Within ML-DFT (r2SCAN), Ga2Pd7Sr3 (R-3m, #166) is found to have a C13 of 65 GPa. Within ML-r2SCAN+rVV10 shifted to the HSE06 gap, ordered Mg0.25Cd0.75Te (P-4m2, #115) is found to have an optical birefringence at 589 nm of 0.009. trimanganese silicide (Pm-3n, #223) was studied in ML-DFT (r2SCAN), where its vibrational Helmholtz energy A_vib at 200 K equals 29 meV/atom. Sc2Ca3As3 (Cmcm, #63) was studied in ML-DFT (r2SCAN), where its L* equals 62. Mn3CaTe4 (P-4m2, #115) was studied in ML-r2SCAN+rVV10, where its E_ZPE equals 23 meV/atom. RhLaGe (I4/mmm, #139) was studied in ML-DFT (r2SCAN), where its interband imaginary permittivity ε″ at 0.75 eV equals 33. Within ML-DFT (r2SCAN), ZrGa2Ru3 (Immm) is found to have a Poisson coefficient of 0.31. Within ML-DFT (r2SCAN), Ga7Au3Zn2 (Fmmm) is found to have a hyperbolic spectral bandwidth Δ(ħω) of 0.00 eV.